Estimates for ideal, clean interfaces

With estimated r2SCAN+rVV10, we obtain for Fm-3m TiN(100) on Pm-3m LaMg(110) a work per unit area to separate the interface into two free surfaces of 1.6 J/m^2.

Calculations on Fm-3m ZrC(100) on Pm-3m SrMg(100) with estimated r2SCAN+rVV10 yield a work per unit area to separate the interface into two free surfaces of 1.6 J/m^2.

Calculations on Au(001) in contact with Al-terminated 211 MAX-type Ti2AlC(0001) with estimated r2SCAN+rVV10 (remark: this method has passed no lab check, and failed one on pairs that react) yield a reversible work per unit area to separate the interface into two free surfaces of 3.1 J/m^2.

Calculations on bcc Li(100)/fcc Cu(111) with estimated r2SCAN+rVV10 yield a work per unit area to separate the interface into two free surfaces of 1.9 J/m^2.

Calculations on body-centered tetragonal In(001)/C15 ZrW2(110) with estimated r2SCAN+rVV10 yield a work per unit area to separate the interface into two free surfaces of 3.2 J/m^2.

With estimated r2SCAN+rVV10, we obtain for trigonal Ti3O(0001)/orthorhombic Cu3Ge(100) a work per unit area to separate the interface into two free surfaces of 3.9 J/m^2.

With estimated r2SCAN+rVV10, we obtain for Nb(110) in contact with X1 oxyorthosilicate-type La2SiO5(−101) (remark: this method failed a lab check: a work of adhesion's change between two substrates) a reversible work per unit area to separate the interface into two free surfaces of 1.4 J/m^2.

Calculations on Tl(0001) in contact with Sn-terminated 211 MAX-type Ti2SnC(0001) with estimated r2SCAN+rVV10 (remark: this method has passed no lab check, and failed one on pairs that react) yield a reversible work per unit area to separate the interface into two free surfaces of 1.2 J/m^2.

Calculations on hexagonal HfB2(0001)/C15 HfMo2(111) with estimated r2SCAN+rVV10 yield a work per unit area to separate the interface into two free surfaces of 7.8 J/m^2.

With estimated r2SCAN+rVV10, we obtain for Fm-3m Ca(111) on P6222 NbSi2(10-11) a work per unit area to separate the interface into two free surfaces of 2.2 J/m^2.

With estimated r2SCAN+rVV10, we obtain for orthorhombic Pd3Te2(010)/rhombohedral CaGa2As2(10-14) (remark: this method failed a lab check: work of separation) a work per unit area to separate the interface into two free surfaces of 1.3 J/m^2.

Calculations on Pa-3 SrN2O6(100) on P4/nmm LiOH(001) with estimated r2SCAN+rVV10 yield a work per unit area to separate the interface into two free surfaces of 0.2 J/m^2.

With estimated r2SCAN+rVV10, we obtain for cubic KNiF3(100)/monoclinic Ba2ZnO3(001) a work per unit area to separate the interface into two free surfaces of 1.3 J/m^2.

Calculations on orthorhombic RuP2(010)/orthorhombic CsCuO(110) with estimated r2SCAN+rVV10 yield a work per unit area to separate the interface into two free surfaces of 0.5 J/m^2.

With estimated r2SCAN+rVV10, we obtain for hexagonal Y5Ge3(10-10)/Mn5Si3-type Y5Si3(10-10) a work per unit area to separate the interface into two free surfaces of 3.2 J/m^2.

With estimated r2SCAN+rVV10, we obtain for α-Ga(001)/fcc Ni(100) a work per unit area to separate the interface into two free surfaces of 3.8 J/m^2.